Machine-learning estimates, not calculations

compound & symmetry & case & functional & migration barrier [eV] \\
\hline
4H-CSi & P6$_3$mc & diffusion of interstitial vanadium, +3 charge state & ML-estimated r2SCAN & 2.79 \\